These calculated values have been blurred a little, so none is exact

1. monoclinic HfO2 (P21/c), Al on Hf's site next to Nb on Hf's site: approximate HSE (0/-) charge transition level above the VBM 4.33 eV